Estimated by a model fitted to DFT

crystal; system; method; result
wurtzite GaN; nearest-neighbor pair of an extra, interstitial fluorine atom and strontium replacing a gallium atom; estimated HSE06; binding energy (positive if they attract) (Sr_Ga(-1) + F_i(-1) → Sr_Ga–F_i(-2)) 0.31 eV
4H-SiC; O in place of one C atom paired with a Fe_i interstitial; ML-HSE06; stabilization energy of the pair in O_C(+1) + Fe_i(0) → O_C–Fe_i(+1) 1.18 eV
diamond cubic Si; nearest-neighbour configuration of an extra N atom between lattice sites and the Au-on-Si substitution; ML-estimated HSE06; binding energy (positive if they attract) (between neutral defects) 1.46 eV
zinc-blende BAs; Mn_i interstitial beside lanthanum substituting for boron; estimated HSE06; binding energy when E_F lies at the conduction band's bottom 0.22 eV